Estimated by a model fitted to DFT

Mo on the Hf sublattice next to substitutional Zr on the Hf site in polar orthorhombic HfO2 was studied in estimated HSE06, where its defect-pair binding energy for Mo_Hf(-3) + Zr_Hf(0) → Mo_Hf–Zr_Hf(-3) equals 0.13 eV.
Na on Hf's site next to Y on Hf's site in HfSiO4 (space group I41/amd) was studied in ML-predicted HSE06 (remark: shallow levels aren't counted), where its energy of the 0/-1 transition below the conduction band bottom equals 6.47 eV.
Within ML-HSE06, an aluminum atom occupying a zinc site paired with substitutional zinc on the oxygen sublattice in InGaZnO4 (space group P2/m) (an ordered alloy) (remark: shallow levels aren't counted) is found to have an energy of the +3/+1 transition below the conduction band bottom of 1.35 eV.
Within surrogate HSE06, Be in place of one Al atom paired with a N atom occupying an O site in α-Al2O3 (space group R-3c) (remark: shallow levels aren't counted) is found to have a thermodynamic charge transition level (+3/+2) from the valence band of 0.86 eV.
Within ML-predicted HSE06, Al on Si's site next to I on O's site in alpha-quartz SiO2 (space group P3221) is found to have a binding energy for all-neutral constituents of 6.49 eV.
Within ML-estimated r2SCAN, the -2 state of the S_Si-V_Si pair in SiC (3C) is found to have a migration barrier of 4.46 eV.
Within ML-estimated HSE06, C substituting for F with Ge on the Ca sublattice as its nearest neighbour in α-CaF2 is found to have a binding energy (positive if they attract) (between neutral defects) of 3.77 eV.
The nearest-neighbour configuration of the W_Ga substitutional defect and substitutional S on the N site in alpha-GaN was studied in ML-HSE06, where its binding energy (positive if they attract) (Fermi level at mid-gap) equals -0.66 eV.
A complex of a platinum atom occupying a germanium site and a sulfur atom occupying a germanium site in alpha-Ge was studied in ML-predicted HSE06, where its binding energy associated with Pt_Ge(0) + S_Ge(+1) → Pt_Ge–S_Ge(+1) equals 1.26 eV.
The K_B substitutional defect and one In atom in place of a host B atom side by side in h-BN (space group P63/mmc) was studied in ML-estimated HSE06 (remark: shallow levels aren't counted), where its transition level above valence band (+2/0) equals 0.85 eV.
An interstitial Ni atom adjacent to the Li interstitial in β-Ga2O3 was studied in ML-estimated HSE06 (remark: shallow levels aren't counted), where its transition level above valence band (+2/+1) equals 2.85 eV.
Within ML-predicted HSE06, an Ag_Si substitution next to a Cu atom at an interstitial site in silicon is found to have a binding energy associated with Ag_Si(-1) + Cu_i(0) → Ag_Si–Cu_i(-1) of 1.27 eV.
Within ML-HSE06, Y replacing a Si atom beside F on the O site in Si2N2O (space group Cmc21) is found to have a binding energy (positive if they attract) (between neutral defects) of 5.33 eV.
Within ML-HSE06, an interstitial H atom with a single F atom replacing As as its nearest neighbour in cubic GaAs (remark: shallow levels aren't counted) is found to have a E_C − ε(+1/-1) of 0.22 eV.
Within ML-estimated HSE06, the 1NN complex of substitutional P on the La site with one Nb atom in place of a host Al atom in rhombohedral LaAlO3 (remark: shallow levels aren't counted) is found to have a +1/0 thermodynamic level (from VBM) of 3.83 eV.
Within ML-HSE06, a Na_Zn substitution next to S in place of one Te atom in zinc-blende ZnTe is found to have a fixed-charge binding energy for Na_Zn(-1) + S_Te(0) → Na_Zn–S_Te(-1) of 0.49 eV.
Within surrogate r2SCAN, Cr in interstitial configuration carrying total charge +3 in diamond is found to have a migration barrier of 2.05 eV.
A Be_Hf substitution paired with a vacant oxygen site in HfZrO4 (space group Pc) (an ordered alloy) was studied in ML-estimated HSE06 (remark: shallow levels aren't counted), where its thermodynamic -4/-5 level above the valence band equals 5.58 eV.
Within ML-estimated HSE06, the Ba_Zr-Sr_Zr pair in monoclinic ZrO2 is found to have a binding energy (positive if they attract) (Fermi level at the conduction band's bottom) of -0.33 eV.
Within surrogate r2SCAN, Mo migration by the interstitial mechanism in In2O3 (space group Ia-3) (bixbyite, charge +3) is found to have a diffusion barrier of 1.76 eV.
The As_O-Br_O complex in rutile GeO2 was studied in estimated HSE06, where its complex binding energy, As_O(0) + Br_O(+1) → As_O–Br_O(+1) equals 0.45 eV.